Calculated results with some random noise added

approximate HSE06 run on monoclinic ZrO2, first-neighbour pair formed by the Ge-on-Zr substitution and Sc occupying one Zr site finished: -1/-3 level below the conduction band minimum = 1.09 eV
approximate HSE06 run on monoclinic HfO2 (P21/c), single F interstitial adjacent to substitutional Si on the Hf site (remark: some electrons of Si_Hf–F_i(-3) may be the host's own; Si_Hf–F_i can rearrange into a lower defect; some electrons of Si_Hf(-2) may be the host's own; F_i can rearrange into a lower defect) finished: energy gain upon Si_Hf(-2) + F_i(-1) → Si_Hf–F_i(-3) = 0.21 eV
approximate HSE06 run on zinc-blende GaAs (F-43m), complex of O at an As site and Se on the As site finished: charge-conserving binding energy for O_As(+1) + Se_As(+1) → O_As–Se_As(+2) = -0.22 eV
approximate HSE06 run on wurtzite AlN (P63mc), nearest-neighbor pair of Zr on the Al site and a Sc_Al substitution finished: (0/-1) level measured from the valence band maximum = 4.17 eV